Note: every value here is a machine-learned estimate of the named method's result; none was calculated or measured. Some random noise has been added.

For Mo at an interstitial site at the interface of amorphous Ga0.9Al0.1O1.5 on Si(001) (remark: an idealized interface; a learned potential made the glass), ML-predicted r2SCAN gives the segregation energy (energy change on moving the dopant from inside the semiconductor to its most stable interface site) as 0.22 eV.
In the ML-predicted r2SCAN description of rock salt-type TaN(001) covered first with an amount of S equivalent to 3/4 ML and then with Ni(001) (remark: not checked against measurements), the separation energy per unit area (after relaxation, impurity kept on the side that minimizes the energy) is about 1.1 J/m².
Going by ML-predicted HSE06, the defect binding energy (pair and separate parts all uncharged, positive means bound) for the Au interstitial and Cd on the Ge sublattice in adjacent positions in the SiGe lattice should be about 1.3 eV.
The ML-predicted r2SCAN value of the segregation energy (negative when the best interface site is more stable than a site inside the semiconductor) for interstitial Zn at the interface between NiAs2 and Si(001) (remark: an idealized interface) is about -2.2 eV.
According to ML-predicted HSE06, the trapping energy (energy released when the neutral cluster binds one more neutral interstitial) for germanium containing Zn at an interstitial site attached to the dopant-decorated vacancy Si2V equals 4.97 eV.
The entry for Bi on the As sublattice and the Hf_i defect side by side in zinc-blende BAs records the ML-predicted HSE06 binding energy (drop in energy from two distant neutral defects to one neutral pair) as about 0.4 eV.
Our ML-predicted HSE06 estimate of the pair stabilization energy (energy saved by combining two neutral defects into a neutral complex) for Cu at an interstitial site directly beside Br occupying one C site in C is about 1.1 eV.
The short answer is that the ML-predicted r2SCAN bulk-to-interface segregation energy for one N atom in an interstitial position at an interface site in the La/Ge(001) stack (remark: an idealized interface) is -4.5 eV.
The value we adopt for the ML-predicted r2SCAN+rVV10 work of separation (relaxed separated slabs minus the joined interface, per unit area, with the impurity on its preferred side) of the Ce(111)/rock salt-type ZrC(001) boundary decorated with 2.7 B atoms per square nanometre (remark: this method has passed no lab check, and failed one on pairs that react) is 2.64 J/m².
Within ML-predicted r2SCAN, the bulk-to-interface transfer energy (dopant energy at the best interface site minus that in the semiconductor) for an interstitial Ni atom at an interface site in the TaNi2Ga/Si(110) stack (remark: an idealized interface) comes to -1.2 eV.
The ML-predicted HSE06 value of the defect binding energy (pair and separate parts all uncharged, positive means bound) for interstitial Ti and one Ru atom in place of a host Ga atom in adjacent positions in the GaN lattice is about 2.2 eV.
Checked the ML-predicted r2SCAN dopant segregation energy for WB on Si(110) with a single S atom replacing Si at the interface (remark: an idealized interface) and got about -2.13 eV.
